# Approximate values from a learned model for known or invented materials (not simulated directly)

amorphous 73.6In2O3-18.2SiO2-8.2B2O3 (mol%) was studied in ML-r2SCAN with HSE06's shift (remark: a learned potential made the glass; this method failed a lab check), where its predicted E_Tauc equals 2.47 eV.
The oxygen self-interstitial in B2 Ca1 O6 Si1 (space group R-3, #148) was studied in ML-DFT-HSE06 (remark: further charges may be stable), where its (-1/0) CTL above the VBM equals 3.48 eV.